Properties predicted by machine learning for possibly hypothetical materials

1. In$_{0.1875}$Al$_{0.8125}$As/In$_{0.375}$Ga$_{0.625}$As$_{0.5625}$P$_{0.4375}$ interface, coherently strained to (110)-oriented GaAs: ML-HSE06+SOC (remark: this method failed a lab check) electron barrier from the first layer into the second -0.2 eV